These calculated values have been blurred a little, so none is exact.

As for MgI₂/BN bilayer (remark: this method failed a lab check: barrier for holes), the valence-band offset (bottom layer minus the top layer) with approximate r2SCAN+rVV10 with HSE06 band edges comes out at about -0.16 eV.
When WSi₂N₄/MoTeSe bilayer (remark: this method failed a lab check: barrier for holes) is treated with approximate r2SCAN+rVV10 with HSE06 band edges, the valence-band offset (bottom layer minus the top layer) is -0.40 eV.
The valence-band offset (bottom layer minus the top layer) that approximate r2SCAN+rVV10 with HSE06 band edges assigns to PtSeTe/HfNI bilayer (remark: this method failed a lab check: barrier for holes) is about -0.7 eV.
For Sb₂Te₂Se/MoS₂ bilayer (remark: this method failed a lab check: barrier for holes), we find the approximate r2SCAN+rVV10 with HSE06 band edges valence-band offset (bottom layer minus the top layer) to be about -0.8 eV.
Evaluating the valence-band offset (bottom layer minus the top layer) for MgAl₂S₄/Sb₂Te₃ bilayer (remark: this method failed a lab check: barrier for holes) with approximate r2SCAN+rVV10 with HSE06 band edges gives 0.92 eV.
For GaS/Sb₂Te₂Se bilayer (remark: this method failed a lab check: barrier for holes), approximate r2SCAN+rVV10 with HSE06 band edges gives the valence-band offset (bottom layer minus the top layer) as 1.4 eV.
If approximate r2SCAN+rVV10 with HSE06 band edges is used for PtSeTe/Mo₀.₂₅W₀.₇₅Se₂ bilayer (remark: this method failed a lab check: barrier for holes), the resulting valence-band offset (bottom layer minus the top layer) is about -0.40 eV.
What does approximate r2SCAN+rVV10 with HSE06 band edges give for the valence-band offset (bottom layer minus the top layer) of PbI2 on WSeTe (remark: this method failed a lab check: barrier for holes)? about 1.89 eV.
In approximate r2SCAN+rVV10 with HSE06 band edges, the valence-band offset (bottom layer minus the top layer) associated with InSe/PbBi₂Te₄ bilayer (remark: this method failed a lab check: barrier for holes) is about 0.80 eV.
Method: approximate r2SCAN+rVV10 with HSE06 band edges; property: valence-band offset (bottom layer minus the top layer); structure: SnO/HfSeS bilayer (remark: this method failed a lab check: barrier for holes); value: -0.01 eV.
With approximate r2SCAN+rVV10 with HSE06 band edges, the valence-band offset (bottom layer minus the top layer) for Ca(OH)2 on WTeSe (remark: this method failed a lab check: barrier for holes) is 1.10 eV.
With approximate r2SCAN+rVV10 with HSE06 band edges, the valence-band offset (bottom layer minus the top layer) for BiOCl/InSe bilayer (remark: this method failed a lab check: barrier for holes) is 1.2 eV.
We consider Mo₀.₇₅W₀.₂₅Se₂/PtSe₂ bilayer (remark: this method failed a lab check: barrier for holes), for which the approximate r2SCAN+rVV10 with HSE06 band edges valence-band offset (bottom layer minus the top layer) is about -0.3 eV.
Evaluating the valence-band offset (bottom layer minus the top layer) for InSe/ZrNI bilayer (remark: this method failed a lab check: barrier for holes) with approximate r2SCAN+rVV10 with HSE06 band edges gives about 0.6 eV.
For a system consisting of HfSe₂/PtS₂ bilayer (remark: this method failed a lab check: barrier for holes), the approximate r2SCAN+rVV10 with HSE06 band edges valence-band offset (bottom layer minus the top layer) is about -1.10 eV.
What does approximate r2SCAN+rVV10 with HSE06 band edges give for the valence-band offset (bottom layer minus the top layer) of WSSe on HfSe2 (remark: this method failed a lab check: barrier for holes)? -0.78 eV.
In this work, the valence-band offset (bottom layer minus the top layer) for GeH/MgPSe₃ bilayer (remark: this method failed a lab check: barrier for holes) at the approximate r2SCAN+rVV10 with HSE06 band edges level is about -1.79 eV.
